Approximate values from a learned model for known or invented materials (not simulated directly)

| compound | theory | specific interfacial energy [J m⁻²] |
|---|---|---|
| Si (100) with a ZrVSi overlayer, with As segregated at the interface | ML-r2SCAN | 0.7 |
| diamond (100) with a ScAg₄ overlayer | ML-r2SCAN | 3.7 |
| Cd₂SeTe (110) with a W₂B overlayer | ML-r2SCAN | 2.1 |
| InGaP₂ (001) with a PdAs₂ overlayer | ML-r2SCAN | 0.8 |
| Ge (111) with a VSn₂ overlayer | ML-r2SCAN | 0.7 |
| InGaAs₂ (001) with a ZrNi₂Si₂ overlayer | ML-r2SCAN | 0.9 |
| c-BN (001) with a RuSb overlayer | ML-r2SCAN | 4.8 |
| Si (100) with an ErSb overlayer, with B segregated at the interface | ML-r2SCAN | 1.1 |
| LaOs2 on AlGaN2(10-10) | ML-r2SCAN | 0.6 |
| ZnTe (001) with a NbN overlayer | ML-r2SCAN | 0.3 |
| VFe on AlN(10-10) | ML-r2SCAN | 3.2 |
| CaPb3 on H-terminated diamond(110) | ML-r2SCAN | -0.5 |
| CdTe (001) with a Nb₃Ir overlayer | ML-r2SCAN | 1.1 |
| EuSi2 on AlN(0001) | ML-r2SCAN | 1.6 |
| Pd on F-terminated diamond(001) | ML-r2SCAN | -2.6 |
| Ge (111) with a Ti₃Cu₄ overlayer | ML-r2SCAN | -0.4 |
| c-BN (001) with a Ni₂In₃ overlayer | ML-r2SCAN | 5.0 |
| Ga₂AsSb (110) with a Zr₂Rh overlayer | ML-r2SCAN | -0.2 |
| Ga₂AsSb (001) with a PtCoO₂ overlayer | ML-r2SCAN | -2.0 |
| Si (100) with a WN overlayer, with Se segregated at the interface | ML-r2SCAN | -1.3 |
| ZnSe (001) with a Cr₃Si overlayer | ML-r2SCAN | 2.1 |
| GaAs (100) with a Mg₂Au overlayer | ML-r2SCAN | 0.5 |
| InP (110) with a Ti₂Pd overlayer | ML-r2SCAN | -0.3 |
| AlP (110) with a Re₃B overlayer | ML-r2SCAN | 1.8 |